Surrogate-model predictions for materials that may not exist:

- (0001)-oriented MgIn₂N₂ surface [No. 166]: ML-DFT-r2SCAN VBM depth below vacuum 4.80 eV
- (011̄5)-oriented Y₂C₂UO₁₀ surface [No. 166]: ML-DFT-r2SCAN VBM depth below vacuum 6.68 eV
- (010)-oriented C₁₈H₂₂N₄O₆ surface [No. 2]: ML-r2SCAN+rVV10 VBM depth below vacuum 5.43 eV
- CuSnO2(OH)2 [C2/m], (100) surface: ML-r2SCAN+rVV10 VBM depth below vacuum 5.35 eV